cubic tin(IV) pyrophosphate (space group Pa$\bar{3}$, No. 205) by ML-DFT-r2SCAN -> lower limit of lattice thermal conductivity 1.42 W/m-K
ordered Ga$_{2}$Sn$_{0.5}$Ge$_{0.5}$Bi (space group I4/mmm, No. 139) by ML-r2SCAN+rVV10 (remark: probably metallic, and in good metals electrons carry most of the heat) -> lower limit of lattice thermal conductivity 0.449 W/m-K
V2SiIn5 (space group Fddd) by ML-r2SCAN+U -> lower limit of lattice thermal conductivity 0.693 W/m-K
Ni$_{4}$PtZn$_{5}$ (space group P4/mmm, No. 123) by ML-DFT-r2SCAN (remark: probably metallic, and in good metals electrons carry most of the heat) -> lower limit of lattice thermal conductivity 1.07 W/m-K
Ni3ScP7 (space group P21/m) by ML-DFT-r2SCAN (remark: probably metallic, and in good metals electrons carry most of the heat) -> lower limit of lattice thermal conductivity 1.44 W/m-K
Mg2Zr2TiGa3Pt3 (space group P3m1) by ML-DFT-r2SCAN (remark: probably metallic, and in good metals electrons carry most of the heat) -> lower limit of lattice thermal conductivity 0.788 W/m-K
Ge$_{5}$Sn$_{12}$ (space group Fd$\bar{3}$m, No. 227) by ML-DFT-r2SCAN (remark: probably metallic, and in good metals electrons carry most of the heat) -> lower limit of lattice thermal conductivity 0.453 W/m-K
Fe$_{4}$Ge$_{6}$Nb (space group I$\bar{4}$2m, No. 121) by ML-DFT-r2SCAN (remark: probably metallic, and in good metals electrons carry most of the heat) -> lower limit of lattice thermal conductivity 1.12 W/m-K
Al$_{4}$Co$_{6}$Mo$_{8}$Y$_{15}$ (space group P$\bar{4}$2m, No. 111) by ML-DFT-r2SCAN (remark: probably metallic, and in good metals electrons carry most of the heat) -> lower limit of lattice thermal conductivity 0.716 W/m-K
Cu$_{2}$Sr (space group Fd$\bar{3}$m, No. 227) by ML-DFT-r2SCAN (remark: probably metallic, and in good metals electrons carry most of the heat) -> lower limit of lattice thermal conductivity 0.565 W/m-K
Ge$_{4}$Mo$_{2}$Y (space group I4/mmm, No. 139) by ML-DFT-r2SCAN (remark: probably metallic, and in good metals electrons carry most of the heat) -> lower limit of lattice thermal conductivity 1.01 W/m-K
C12H10CoP4O6V2 (space group P-1) by ML-r2SCAN+rVV10 -> lower limit of lattice thermal conductivity 0.87 W/m-K